Surrogate-model predictions

[ML-predicted r²SCAN+rVV10] Pd(001) deposited on MoB₂(10−14) (remark: this method has passed no lab check, and failed one on pairs that react): ideal work of separation = 4 J m-2
[ML-predicted r²SCAN+rVV10] fcc Rh(111) covered by cubic LaSn₃(111): ideal work of separation = 3.3 J m-2
[ML-predicted r²SCAN+rVV10] B2 TbMg(111) covered by cubic LaNi₂(111): ideal work of separation = 2.7 J m-2
[ML-predicted r²SCAN+rVV10] F-43m LuNiSb(100) on Pnma BaCeO3(010): ideal work of separation = 1.9 J m-2
[ML-predicted r²SCAN+rVV10] rhombohedral InF₃(01-12) covered by tetragonal Zr₃GeO₈(101): ideal work of separation = 1.3 J m-2
[ML-predicted r²SCAN+rVV10] C49 ZrSi₂(010) covered by cubic FeCo(110): ideal work of separation = 4.7 J m-2
[ML-predicted r²SCAN+rVV10] W(110) deposited on V-terminated VB₂(0001) (remark: this method has passed no lab check, and failed one on pairs that react): ideal work of separation = 6.4 J m-2
[ML-predicted r²SCAN+rVV10] MoSi2-type OsAl₂(101) covered by cubic GeTe(111): ideal work of separation = 2 J m-2
[ML-predicted r²SCAN+rVV10] monoclinic TaSb₂(10-1) covered by CrB-type NiB(010): ideal work of separation = 1.4 J m-2
[ML-predicted r²SCAN+rVV10] Fd-3m HfMo2(111) on F-43m InSb(111)B (remark: this method failed a lab check: work of separation): ideal work of separation = 3.3 J m-2
[ML-predicted r²SCAN+rVV10] trigonal CaCd₂P₂(0001) covered by cubic Laves phase ScNi₂(111) (remark: this method failed a lab check: work of separation): ideal work of separation = 2.3 J m-2
[ML-predicted r²SCAN+rVV10] trigonal CaMg₂As₂(10-11) covered by hexagonal WS₂(0001): ideal work of separation = 0.4 J m-2
[ML-predicted r²SCAN+rVV10] tetragonal AgLaOS(001) covered by tetragonal Hf₂Si(101) (remark: this method failed a lab check: work of separation): ideal work of separation = 2.6 J m-2
[ML-predicted r²SCAN+rVV10] trigonal SrMg₂N₂(0001) covered by cubic ZrO₂(110): ideal work of separation = 1.7 J m-2
[ML-predicted r²SCAN+rVV10] cubic K₂SnCl₆(110) covered by cubic Rb₂TeCl₆(110): ideal work of separation = 0.3 J m-2
[ML-predicted r²SCAN+rVV10] Cmcm BaPd(010) on Pnma CaTiO3(100) (remark: this method failed a lab check: work of separation): ideal work of separation = 0.9 J m-2
[ML-predicted r²SCAN+rVV10] Fd-3m Fe3O4(110) on Fm-3m Au(110): ideal work of separation = 1.6 J m-2
[ML-predicted r²SCAN+rVV10] rutile RuO₂(100) covered by hexagonal VB₂(10-11): ideal work of separation = 2.7 J m-2
[ML-predicted r²SCAN+rVV10] layered antiperovskite Na₄OI₂(001) covered by tetragonal NiF₂(100): ideal work of separation = 0.5 J m-2
[ML-predicted r²SCAN+rVV10] P6/mmm YCo5(0001) on Im-3m Na(111): ideal work of separation = 1.7 J m-2
[ML-predicted r²SCAN+rVV10] P63/mmc NbSe2(0001) on Pm-3n Cr3Si(111): ideal work of separation = 2.3 J m-2
[ML-predicted r²SCAN+rVV10] orthorhombic AuSn₄(001) covered by orthorhombic ZrPtGe(001): ideal work of separation = 2 J m-2
[ML-predicted r²SCAN+rVV10] L12 Ni₃Si(110) covered by tetragonal TiSb₂(110): ideal work of separation = 3.4 J m-2
[ML-predicted r²SCAN+rVV10] P4/nmm BiOBr(001) on Pnma GdScO3(001): ideal work of separation = 0.5 J m-2